ML-r2SCAN meta-GGA predicts that Y₂Sc₂Si₆Rh₇ (Pn3̄) has a heat of formation of -1.11 eV atom⁻¹.
ML-r2SCAN meta-GGA predicts that AcLa2H3Au2O7 (P212121) has an electron band mass of 2.24 mₑ.
ML-r2SCAN meta-GGA predicts that PdCuZn₃ (I4mm) has a heat of formation of -0.26 eV atom⁻¹.
ML-r2SCAN+rVV10 gives glassy 38.5Bi₂O₃·32.5Ta₂O₅·29.1HfO₂ (remark: a learned potential made the glass) a ΔE_form of -2.53 eV atom⁻¹.
ML-HSE06 hybrid DFT gives F on O's site in BaZn2(AsO4)2 (P21/c) (remark: further charges may be stable) an acceptor ionization energy (0/-) of 3.18 eV.
ML-r2SCAN meta-GGA predicts that Mg₆Ga₅N (R3̄c) has a bulk modulus of 61 GPa.
ML-r2SCAN with HSE06 band edges predicts that Nb3Ga on GaN(0001) (remark: this method failed a lab check) has an n-type Schottky barrier of 0.68 eV.
ML-r2SCAN+rVV10 with HSE06 band edges predicts that the AgIn₅Se₈(001)/cubic PbTiO₃(110) heterojunction has a barrier height for holes going from AgIn₅Se₈ to PbTiO₃ of 0.42 eV.
ML-r2SCAN, quasi-harmonic to first order gives Hf3TaMn8 (R3m) a r2SCAN-calculated average linear thermal expansivity at T = 300 K of 10.0 ppm/K.
ML-r2SCAN+rVV10 with HSE06 band edges gives Fm-3m Li3Sb(111) on Cmcm SnSe(111) a barrier height for holes going from Li₃Sb to SnSe of 0.49 eV.
an ML model of a learned potential predicts that amorphous Si81La14Al5 oxynitride with 9% N has a ρ_mass of 2.93 g/cm³.
ML-HSE06 hybrid DFT predicts that amorphous Sb30Si15Ga10Te21Se24 (remark: a learned potential made the glass) has a predicted energy gap excluding band tails of 1.59 eV.